* ordered InAs0.75P0.25 (Pmm2, No. 25), H(i) defect, Δμ at the growth limit of lowest defect ΔHf: ML-r2SCAN+rVV10 with HSE06 band edges (remark: further charges may be stable) ΔEf(q = 0) with the Fermi energy at the VBM 1.72 eV
* Ba2NbN3 (C2/c, No. 15), Si(N) defect, Δμ at the growth limit of lowest defect ΔHf: ML-r2SCAN with HSE06 band edges (remark: further charges may be stable) ΔEf(q = 0) with the Fermi energy at the VBM 2.88 eV
* YBiO3 (Pnma), Sn on Bi's site, in the growth that favours it most: ML-r2SCAN with HSE06 band edges (remark: further charges may be stable) ΔEf(q = 0) with the Fermi energy at the VBM 1.83 eV
* Zn4O3S (R3m), B on O's site, in the growth that favours it most: ML-r2SCAN with HSE06 band edges (remark: further charges may be stable) ΔEf(q = 0) with the Fermi energy at the VBM 4.10 eV
* ordered Hg0.5Cd0.5Se0.5S0.5 (R3m, No. 160), In(Cd) defect, Δμ at the growth limit of lowest defect ΔHf: ML-r2SCAN+rVV10 with HSE06 band edges (remark: further charges may be stable) ΔEf(q = 0) with the Fermi energy at the VBM 0.08 eV
* MgF2 (Fm-3m), interstitial H, in the growth that favours it most: ML-r2SCAN with HSE06 band edges (remark: further charges may be stable) ΔEf(q = 0) with the Fermi energy at the VBM 4.01 eV
* SiSe2 (Ibam, No. 72), In(Si) defect, Δμ at the growth limit of lowest defect ΔHf: ML-r2SCAN+rVV10 with HSE06 band edges (remark: further charges may be stable) ΔEf(q = 0) with the Fermi energy at the VBM 1.32 eV
* Dy6WO12 (R-3, No. 148), H(i) defect, Δμ at the growth limit of lowest defect ΔHf: ML-r2SCAN with HSE06 band edges (remark: further charges may be stable) ΔEf(q = 0) with the Fermi energy at the VBM 1.67 eV
* K2Ag2PaSe4 (C2/m, No. 12), Te(Se) defect, Δμ at the growth limit of lowest defect ΔHf: ML-r2SCAN+rVV10 with HSE06 band edges (remark: further charges may be stable) ΔEf(q = 0) with the Fermi energy at the VBM 0.29 eV
* TlRh(CO3)2 (R-3, No. 148), Fe(Rh) defect, Δμ at the growth limit of lowest defect ΔHf: ML-r2SCAN with HSE06 band edges (remark: further charges may be stable) ΔEf(q = 0) with the Fermi energy at the VBM 0.32 eV
* Zn4SeS3 (P-43m), Si on Zn's site, in the growth that favours it most: ML-r2SCAN with HSE06 band edges (remark: further charges may be stable) ΔEf(q = 0) with the Fermi energy at the VBM 2.17 eV
* YCoS2 (P6_3/mmc, No. 194), Y(i) defect, Δμ at the growth limit of lowest defect ΔHf: ML-r2SCAN with HSE06 band edges (remark: further charges may be stable) ΔEf(q = 0) with the Fermi energy at the VBM 5.19 eV
* AuAlTe2 (Ibam), Si on Al's site, in the growth that favours it most: ML-r2SCAN+rVV10 with HSE06 band edges (remark: further charges may be stable) ΔEf(q = 0) with the Fermi energy at the VBM 1.15 eV
* GaMn3P2 (P1, No. 1), Sn(P) defect, Δμ at the growth limit of lowest defect ΔHf: ML-r2SCAN with HSE06 band edges (remark: further charges may be stable) ΔEf(q = 0) with the Fermi energy at the VBM 1.45 eV
* Tl3Mg2PaS6 (C2/m), S vacancy, in the growth that favours it most: ML-r2SCAN with HSE06 band edges (remark: further charges may be stable) ΔEf(q = 0) with the Fermi energy at the VBM 2.49 eV
* BaSe (Fm-3m, No. 225), Cl(Se) defect, Δμ at the growth limit of lowest defect ΔHf: ML-r2SCAN+rVV10 with HSE06 band edges (remark: further charges may be stable) ΔEf(q = 0) with the Fermi energy at the VBM 0.19 eV